Output of a DFT surrogate for possibly hypothetical materials (not calculations).

thallium(0001) on B-type pentoxide-type niobium pentoxide (100) was studied in ML-r²SCAN+rVV10 with HSE06 band edges, where its n-type barrier height equals 0.3 eV. Within ML-r²SCAN+rVV10 with HSE06 band edges, nickel(111) on Mg-ended cubic perovskite-type potassium magnesium fluoride (001) is found to have an n-type barrier height of 4.7 eV. Within ML-r²SCAN+rVV10 with HSE06 band edges, CuAu(101) on HfO2(−111) (baddeleyite structure) is found to have an n-type barrier height of 2.2 eV. CuAu(101) on zabuyelite-type lithium carbonate (001) was studied in ML-r²SCAN+rVV10 with HSE06 band edges, where its n-type barrier height equals 4.3 eV. ruthenium(0001) on SrO-ended cubic perovskite-type strontium titanate (001) was studied in ML-r²SCAN+rVV10 with HSE06 band edges, where its n-type barrier height equals 1.3 eV. Cu(111) on Sb2O3(100) (valentinite structure) was studied in ML-r²SCAN+rVV10 with HSE06 band edges, where its n-type barrier height equals 1.1 eV. palladium(001) on cubic perovskite-type potassium magnesium fluoride (110) was studied in ML-r²SCAN+rVV10 with HSE06 band edges, where its n-type barrier height equals 4.0 eV. cobalt(0001) on calcite-type magnesium carbonate (10−14) was studied in ML-r²SCAN+rVV10 with HSE06 band edges, where its n-type barrier height equals 2.7 eV.